Surrogate-model predictions for real and hypothetical materials (not simulated directly)

ML-r2SCAN meta-GGA predicts that Tc dissolved in Pt at 450 K has a ΔG_seg at grain boundaries of 0.00 eV.
ML-r2SCAN meta-GGA predicts that Br dissolved in Pd at 550 K has a ΔG_seg at grain boundaries of -0.78 eV.
ML-r2SCAN meta-GGA gives F dissolved in Ag at 750 K a ΔG_seg at grain boundaries of -0.59 eV.
ML-r2SCAN meta-GGA gives F dissolved in Cu at 500 K a ΔG_seg at grain boundaries of -0.97 eV.
ML-r2SCAN meta-GGA gives C dissolved in Al at 500 K a ΔG_seg at grain boundaries of -0.49 eV.
ML-r2SCAN meta-GGA gives Hf-doped hcp-Co at 900 K a ΔG_seg at grain boundaries of -0.65 eV.
ML-r2SCAN meta-GGA gives Ti dissolved in Ta at 500 K a ΔG_seg at grain boundaries of -0.41 eV.
ML-r2SCAN meta-GGA gives Mg in Ru at 600 K a ΔG_seg at grain boundaries of -0.58 eV.
ML-r2SCAN meta-GGA predicts that In dissolved in Ru at 700 K has a ΔG_seg at grain boundaries of -0.73 eV.
ML-r2SCAN meta-GGA predicts that Sb in Au at 450 K has a ΔG_seg at grain boundaries of -0.38 eV.
ML-r2SCAN meta-GGA gives Cd dissolved in Ni at 500 K a ΔG_seg at grain boundaries of -0.74 eV.
ML-r2SCAN meta-GGA predicts that Cr dissolved in Ta at 600 K has a ΔG_seg at grain boundaries of -0.62 eV.
ML-r2SCAN meta-GGA gives Ca dissolved in Ta at 800 K a ΔG_seg at grain boundaries of -1.16 eV.
ML-r2SCAN meta-GGA gives S dissolved in Ta at 800 K a ΔG_seg at grain boundaries of -2.30 eV.
ML-r2SCAN meta-GGA predicts that Au dissolved in Al at 400 K has a ΔG_seg at grain boundaries of -0.47 eV.
ML-r2SCAN meta-GGA gives C-doped hcp-Co at 600 K a ΔG_seg at grain boundaries of -0.56 eV.
ML-r2SCAN meta-GGA predicts that O dissolved in Mo at 600 K has a ΔG_seg at grain boundaries of -2.68 eV.
ML-r2SCAN meta-GGA predicts that Ba dissolved in Ta at 800 K has a ΔG_seg at grain boundaries of -1.67 eV.
ML-r2SCAN meta-GGA predicts that Mn dissolved in W at 900 K has a ΔG_seg at grain boundaries of -0.62 eV.
ML-r2SCAN meta-GGA gives N in Ru at 600 K a ΔG_seg at grain boundaries of -1.14 eV.
ML-r2SCAN meta-GGA gives K in Rh at 700 K a ΔG_seg at grain boundaries of -1.71 eV.
ML-r2SCAN meta-GGA predicts that Zr in Ru at 600 K has a ΔG_seg at grain boundaries of -0.64 eV.
ML-r2SCAN meta-GGA gives La dissolved in Mo at 600 K a ΔG_seg at grain boundaries of -2.16 eV.
ML-r2SCAN meta-GGA gives P dissolved in Ti at 500 K a ΔG_seg at grain boundaries of -0.68 eV.
ML-r2SCAN meta-GGA predicts that P dissolved in Mo at 700 K has a ΔG_seg at grain boundaries of -1.78 eV.
ML-r2SCAN meta-GGA predicts that Se in Ru at 650 K has a ΔG_seg at grain boundaries of -1.22 eV.
ML-r2SCAN meta-GGA gives S dissolved in Ir at 400 K a ΔG_seg at grain boundaries of -1.93 eV.
ML-r2SCAN meta-GGA predicts that Re in Pd at 650 K has a ΔG_seg at grain boundaries of -0.17 eV.
ML-r2SCAN meta-GGA gives O dissolved in Mo at 550 K a ΔG_seg at grain boundaries of -2.69 eV.
ML-r2SCAN meta-GGA predicts that S dissolved in Pt at 600 K has a ΔG_seg at grain boundaries of -1.21 eV.
ML-r2SCAN meta-GGA gives Mo in Pd at 750 K a ΔG_seg at grain boundaries of -0.17 eV.
ML-r2SCAN meta-GGA gives Pb in Pt at 550 K a ΔG_seg at grain boundaries of -0.59 eV.